Task: estimate the ML-r²SCAN with HSE06 band edges result for a CaMg2/CdS(000-1) Schottky junction (remark: this method failed a lab check).
Answer: electron barrier height -0.16 eV

Q: What does ML-r²SCAN with HSE06 band edges give for a CuS2/AlGaSb2(001) Schottky junction (remark: this method failed a lab check)?
A: The electron barrier height is 0.45 eV.

Task: estimate the ML-r²SCAN with HSE06 band edges result for a Sc3RuC4/Ge(110) Schottky junction (remark: this method failed a lab check).
Answer: electron barrier height 0.49 eV

Task: estimate the ML-r²SCAN with HSE06 band edges result for a Ca5Au3/AlSb(001) Schottky junction (remark: this method failed a lab check).
Answer: electron barrier height 0.51 eV

Q: What does ML-r²SCAN with HSE06 band edges give for an Y2Au/BeTe(110) Schottky junction (remark: this method failed a lab check)?
A: The electron barrier height is 1.06 eV.

Task: estimate the ML-r²SCAN with HSE06 band edges result for an YCu2/GaAs(001) Schottky junction (remark: this method failed a lab check).
Answer: electron barrier height 0.29 eV

Task: estimate the ML-r²SCAN with HSE06 band edges result for Nb3Sb on β-Ga2O3(010) (remark: this method failed a lab check).
Answer: electron barrier height 0.37 eV

Q: What does ML-r²SCAN with HSE06 band edges give for RhSb on N-terminated diamond(001) (remark: this method failed a lab check)?
A: The electron barrier height is 3.29 eV.

Task: estimate the ML-r²SCAN with HSE06 band edges result for a PtSn2/SiGe(001) Schottky junction (remark: this method failed a lab check).
Answer: electron barrier height 0.83 eV

Q: What does ML-r²SCAN with HSE06 band edges give for an YB2/ZnO(0001) Schottky junction (remark: this method failed a lab check)?
A: The electron barrier height is -0.43 eV.

Task: estimate the ML-r²SCAN with HSE06 band edges result for ZrGa2 on 4H-SiC(0001) (remark: this method failed a lab check).
Answer: electron barrier height 1.17 eV

Q: What does ML-r²SCAN with HSE06 band edges give for an Y3Ge5/Cd2SeTe(001) Schottky junction (remark: this method failed a lab check)?
A: The electron barrier height is -0.25 eV.

Task: estimate the ML-r²SCAN with HSE06 band edges result for a NbGe2/AlN(10-10) Schottky junction (remark: this method failed a lab check).
Answer: electron barrier height 2.38 eV

Q: What does ML-r²SCAN with HSE06 band edges give for Ni2P on GaN(10-10) (remark: this method failed a lab check)?
A: The electron barrier height is 0.93 eV.

Q: What does ML-r²SCAN with HSE06 band edges give for AuGa2 on InP(001) (remark: this method failed a lab check)?
A: The electron barrier height is 0.46 eV.

Q: What does ML-r²SCAN with HSE06 band edges give for a MgAg/SiGe(001) Schottky junction (remark: this method failed a lab check)?
A: The electron barrier height is 0.59 eV.

Task: estimate the ML-r²SCAN with HSE06 band edges result for a ScNiGa2/AlN(000-1) Schottky junction (remark: this method failed a lab check).
Answer: electron barrier height 2.01 eV

Q: What does ML-r²SCAN with HSE06 band edges give for a HfN/Si(001) Schottky junction, with interfacial Zr (remark: this method failed a lab check)?
A: The electron barrier height is 0.41 eV.

Task: estimate the ML-r²SCAN with HSE06 band edges result for a GdB2/6H-SiC(0001) Schottky junction (remark: this method failed a lab check; 4f levels left out).
Answer: electron barrier height 1.05 eV

Task: estimate the ML-r²SCAN with HSE06 band edges result for a Ni2In3/O-terminated diamond(111) Schottky junction (remark: this method failed a lab check).
Answer: electron barrier height 4.16 eV

Task: estimate the ML-r²SCAN with HSE06 band edges result for a CoAl/c-BN(001) Schottky junction (remark: this method failed a lab check).
Answer: electron barrier height 2.90 eV

Q: What does ML-r²SCAN with HSE06 band edges give for a NbTe2/AlGaN2(0001) Schottky junction (remark: this method failed a lab check)?
A: The electron barrier height is 0.94 eV.

Q: What does ML-r²SCAN with HSE06 band edges give for Nb3Te on O-terminated diamond(001) (remark: this method failed a lab check)?
A: The electron barrier height is 3.18 eV.

Task: estimate the ML-r²SCAN with HSE06 band edges result for a TiAl3/Si(001) Schottky junction (remark: this method failed a lab check).
Answer: electron barrier height 0.30 eV